A fitted model's guesses for known or invented materials (not calculations):

Calculations on the (100) surface of Mn3Zn2 (C2/m) with ML-RPBE yield a RPBE ΔE$_{ads}$(*H) of -0.27 eV.
With ML-r2SCAN, we obtain for U5Al3Zn2Ga2Pt3 (P-6m2) a plasma frequency of 1.45 eV.
Calculations on Al$_{0.7}$Si$_{0.3}$O$_{1.65}$ deposited on MoTe$_{2}$ monolayer with ML-r2SCAN with hybrid band edges (remark: a learned potential made the glass; this method failed a lab check) yield a conduction-band offset (Al$_{0.7}$Si$_{0.3}$O$_{1.65}$ minus MoTe$_{2}$) of 1.66 eV.
Calculations on TaSrRb$_{5}$P$_{4}$ (No. 9) with ML-r2SCAN yield an effective hole mass of 4.9 m0.
Calculations on the (10-1) surface of Y5BiS4 (C2/m) with ML-RPBE yield a RPBE ΔE$_{ads}$(*H) of 0.09 eV.
With ML-HSE06, we obtain for the WBaF$_{7}$(011) surface (No. 14) (from the bulk band edges) an ionization energy of 6.66 eV.
Calculations on the (110) surface of FrK2PdF5 (P4/mbm) with ML-r2SCAN+rVV10 yield a surface energy γ of 0.42 J/m2.
Calculations on a native O interstitial in PbBa$_{4}$O$_{6}$ (No. 167) (at the chemical potential limit most favorable to the defect) with ML-r2SCAN with HSE06 band edges (remark: further charges may be stable) yield a defect formation energy at mid-gap of 1.38 eV.